Estimates from a network trained on simulations:

Crystal & Method & Remark & E$_c$ − E$_F$ at the interface [eV] \\
\hline
interface between lanthanum hexaboride and diamond(001) & ML-r2SCAN with HSE06 band edges & this method failed a lab check & 4.50 \\
interface between MoAl$_5$ and F-terminated diamond(001) & ML-r2SCAN with HSE06 band edges & this method failed a lab check & 1.17 \\
interface between YSn$_3$ and F-terminated diamond(111) & ML-r2SCAN with HSE06 band edges & this method failed a lab check & 0.67 \\
Sc5Sn3 on AlGaAs2(110) & ML-r2SCAN with HSE06 band edges & this method failed a lab check & 0.67 \\
interface between tungsten monoboride and N-terminated diamond(110) & ML-r2SCAN with HSE06 band edges & this method failed a lab check & 2.52 \\
YAu on β-Ga2O3(-201) & ML-r2SCAN with HSE06 band edges & this method failed a lab check & -0.27 \\
interface between ScNi$_2$ and aluminum nitride (000$\bar{1}$) & ML-r2SCAN with HSE06 band edges & this method failed a lab check & 1.49 \\
ZrRu2 on Ge(110) & ML-r2SCAN with HSE06 band edges & this method failed a lab check & 0.48 \\
interface between gallium and diamond(001) & ML-r2SCAN with HSE06 band edges & this method failed a lab check & 4.68 \\
Ti4P3 on diamond(110) & ML-r2SCAN with HSE06 band edges & this method failed a lab check & 4.36 \\
ZrVSi on F-terminated diamond(111) & ML-r2SCAN with HSE06 band edges & this method failed a lab check & 0.54 \\
interface between sodium and aluminum nitride (000$\bar{1}$) & ML-r2SCAN with HSE06 band edges & this method failed a lab check & 3.89 \\
interface between CaAu$_5$ and c-BN(110) & ML-r2SCAN with HSE06 band edges & this method failed a lab check & 2.09 \\
Re3B on Ga2AsP(001) & ML-r2SCAN with HSE06 band edges & this method failed a lab check & 1.02 \\
TaCr2 on c-BN(110) & ML-r2SCAN with HSE06 band edges & this method failed a lab check & 3.05 \\
interface between cobalt disilicide and 3C-SiC(110) & ML-r2SCAN with HSE06 band edges & this method failed a lab check & 0.55 \\
interface between VPd$_2$ and cadmium selenide (0001) & ML-r2SCAN with HSE06 band edges & this method failed a lab check & -0.25 \\
interface between TaPd$_2$ and cadmium selenide (0001) & ML-r2SCAN with HSE06 band edges & this method failed a lab check & -0.29 \\
YCu2 on Si(111) & ML-r2SCAN with HSE06 band edges & this method failed a lab check & 0.30 \\
interface between Sc$_3$CoC$_4$ and 6H-SiC(000$\bar{1}$) & ML-r2SCAN with HSE06 band edges & this method failed a lab check & 0.81 \\
interface between Cr$_3$Ge and Ga$_2$AsSb(001) & ML-r2SCAN with HSE06 band edges & this method failed a lab check & 0.19 \\
interface between scandium monogermanide and silicon(111), with segregated Bi & ML-r2SCAN with HSE06 band edges & this method failed a lab check & 0.25 \\
VSi2 on β-Ga2O3(001) & ML-r2SCAN with HSE06 band edges & this method failed a lab check & 0.25 \\
interface between lanthanum pentanickel and c-BN(110) & ML-r2SCAN with HSE06 band edges & this method failed a lab check & 2.59 \\
TaRu on CdZnTe2(001) & ML-r2SCAN with HSE06 band edges & this method failed a lab check & 0.73 \\
CaGe on 4H-SiC(0001) & ML-r2SCAN with HSE06 band edges & this method failed a lab check & 0.84 \\
VGe2 on Si(110) & ML-r2SCAN with HSE06 band edges & this method failed a lab check & 0.51 \\
interface between Hf$_5$Ga$_3$ and silicon(111), with segregated P & ML-r2SCAN with HSE06 band edges & this method failed a lab check & 0.39 \\
RhGe on H-terminated diamond(110) & ML-r2SCAN with HSE06 band edges & this method failed a lab check & 4.91 \\
interface between palladium monotelluride and zinc oxide (10$\bar{1}$0) & ML-r2SCAN with HSE06 band edges & this method failed a lab check & 0.54 \\
interface between CaAu$_5$ and SiGe(001) & ML-r2SCAN with HSE06 band edges & this method failed a lab check & 0.57 \\
ScSn2 on 3C-SiC(110) & ML-r2SCAN with HSE06 band edges & this method failed a lab check & 0.57 \\